Estimates for ideal, clean interfaces

TaSi<sub>2</sub> (10-11)/Sb (01-15) by surrogate r2SCAN+rVV10 => interface separation energy 1.47 J m-2